Approximate values from a learned model (not first-principles results)

With ML-r²SCAN, we obtain for the (111) surface of MgAlGe (P4/nmm) a WF of 3.99 eV.
With ML-r²SCAN, we obtain for Hf$_3$Rh$_5$ on top of BP(001) an interfacial energy of 1.23 J/m².
Calculations on amorphous SiO$_2$/HfO$_2$ with a mixed-oxide dipole layer (50% Mg, 50% Ho) with ML-r²SCAN (remark: a learned potential made the glass; this method failed a lab check; the HfO2 is largely crystalline) yield a V$_t$ shift of -0.335 V.
With ML-PBEsol, we obtain for MnCoGe (Pnma) an electrical resistivity at 300 K of 37.0 μΩ-cm.
Calculations on LaSc$_2$P$_3$ (Immm) with ML-r²SCAN yield an ω$_p$ of 1.65 eV.
Calculations on Hf$_{12}$ScTi$_9$Cu$_5$Ni$_4$ (R-3m) with ML-r²SCAN yield an ω$_p$ of 1.83 eV.
Calculations on 2L-GeS with ML-r2SCAN+rVV10 (remark: this method failed a lab check) yield a separation energy per unit area of 0.461 J/m².
With ML-r²SCAN, we obtain for barium dissolved at low concentration in Rh (P6$_3$/mmc) an E$_{sol}$ relative to the pure solute element of 3.95 eV.